# ML estimates for possibly hypothetical materials (not first-principles results)

Calculations on amorphous Nb0.8Lu0.2O2.3 on monolayer WSe2 with ML-r2SCAN with hybrid band edges (remark: a learned potential made the glass; this method failed a lab check) yield an electron barrier from WSe$_{2}$ into Nb$_{0.8}$Lu$_{0.2}$O$_{2.3}$ of -0.2 eV.
Calculations on non-crystalline Si$_{22}$Ti$_{11.3}$O$_{66.7}$ with ML-r²SCAN (remark: a learned potential made the glass) yield an energy of formation (E$_{form}$) of -2.9 eV atom⁻¹.